According to ML-r²SCAN shifted to the HSE06 gap, ordered Ba0.5Ca1.5Si (No. 26) has a predicted onset energy in excess of the band gap E_g of 0.10 eV.
At the ML-r²SCAN+U+rVV10 shifted to the HSE06 gap level, CaCl5KMn (No. 15) shows a predicted onset energy in excess of the band gap E_g of 0.19 eV.